Estimated by a model fitted to DFT

When the Im-3m Na(111)/Fm-3m GeTe(100) interface is calculated with ML-predicted r2SCAN+rVV10 (remark: this method failed a lab check: work of separation), the work of interfacial separation is 0.8 J/m².
We ran ML-predicted r2SCAN+rVV10 on the Fm-3m MgSe(100)/I-4 Cu2ZnGeTe4(100) interface and found that its work of interfacial separation is 0.2 J/m².
When the Im-3m W(110)/P2/c LuTaO4(010) interface is calculated with ML-predicted r2SCAN+rVV10 (remark: this method failed a lab check: work of separation), the work of interfacial separation is 1.1 J/m².
We ran ML-predicted r2SCAN+rVV10 on the P42/mnm RuO2(110)/Fm-3m CsH(100) interface (remark: this method failed a lab check: work of separation) and found that its work of interfacial separation is 0.8 J/m².
When the I41/amd YSi2(101)/I-42m Cu2HgGeS4(110) interface is calculated with ML-predicted r2SCAN+rVV10 (remark: this method failed a lab check: work of separation), the work of interfacial separation is 1.9 J/m².
When the P6/mmm HfB2(10-11)/Fm-3m Na2O(110) interface is calculated with ML-predicted r2SCAN+rVV10 (remark: this method failed a lab check: work of separation), the work of interfacial separation is 1.5 J/m².
We ran ML-predicted r2SCAN+rVV10 on the P63/mmc RhTe(10-10)/P63/mmc V2AlC(0001) interface and found that its work of interfacial separation is 3.6 J/m².
We ran ML-predicted r2SCAN+rVV10 on the P41212 Ti5Si4(001)/Pm-3m AuZn(100) interface and found that its work of interfacial separation is 3 J/m².
We ran ML-predicted r2SCAN+rVV10 on P4/mmm TiAl(101) on P21/c MoO2(010) and found that its work of interfacial separation is 3.4 J/m².
We ran ML-predicted r2SCAN+rVV10 on the Pnma SrTa2O6(100)/Pnma CaTiO3(100) interface and found that its work of interfacial separation is 2.6 J/m².
We ran ML-predicted r2SCAN+rVV10 on the Pm-3m MgAg(110)/Fd-3m ZrW2(110) interface and found that its work of interfacial separation is 2.9 J/m².
When I4/mcm Ir3Si(110) on Pnnm Bi2O2S(110) is calculated with ML-predicted r2SCAN+rVV10 (remark: this method failed a lab check: work of separation), the work of interfacial separation is 1.9 J/m².
We ran ML-predicted r2SCAN+rVV10 on the I4/m Ti5Se4(100)/P-3m1 ThCu2P2(0001) interface (remark: this method failed a lab check: work of separation) and found that its work of interfacial separation is 0.7 J/m².
When the Fm-3m Ac(110)/Pnma LaFeO3(100) interface is calculated with ML-predicted r2SCAN+rVV10 (remark: this method failed a lab check: work of separation), the work of interfacial separation is 1.7 J/m².
When the Pbcn V2C(111)/Pm-3m AuZn(100) interface is calculated with ML-predicted r2SCAN+rVV10, the work of interfacial separation is 3.3 J/m².
When the P63/mmc Ti2GaC(10-10)/F-43m AlP(110) interface is calculated with ML-predicted r2SCAN+rVV10 (remark: this method failed a lab check: work of separation), the work of interfacial separation is 1.1 J/m².
We ran ML-predicted r2SCAN+rVV10 on I-42d CuGaS2(110) on P-4m2 InGaAs2(100) [zincblende (110)] and found that its work of interfacial separation is 0.5 J/m².
We ran ML-predicted r2SCAN+rVV10 on the P-3m1 Ag2F(01-11)/Cmce Ba2PdF6(100) interface (remark: this method failed a lab check: work of separation) and found that its work of interfacial separation is 0.9 J/m².
When the Pnma CaSnO3(010)/Cmc21 Ca3Ti2O7(100) interface is calculated with ML-predicted r2SCAN+rVV10, the work of interfacial separation is 2.9 J/m².
We ran ML-predicted r2SCAN+rVV10 on the Fm-3m Al(110)/Pnma SrNbO3(100) interface and found that its work of interfacial separation is 1.9 J/m².
When the Fm-3m Au(111)/Pnma LaFeO3(100) interface is calculated with ML-predicted r2SCAN+rVV10 (remark: this method failed a lab check: work of separation), the work of interfacial separation is 0.9 J/m².
When the Pa-3 RuS2(100)/Cmc21 Cs2Se3(010) interface is calculated with ML-predicted r2SCAN+rVV10, the work of interfacial separation is 0.6 J/m².
We ran ML-predicted r2SCAN+rVV10 on P4/mmm PdHg(101) on Fm-3m Au(100) and found that its work of interfacial separation is 2.3 J/m².
When the I4/mcm Ta5Ge3(110)/I41/a SrMoO4(112) interface is calculated with ML-predicted r2SCAN+rVV10 (remark: this method failed a lab check: work of separation), the work of interfacial separation is 1.7 J/m².